Predictions of a model fitted to DFT (not first-principles results).

## amorphous germanium-silicon-selenium (36 at.% Ge, 30 at.% Si and 34 at.% Se)
ML-r²SCAN+rVV10 results
remark: a learned potential made the glass
formation energy: -0.05 eV/atom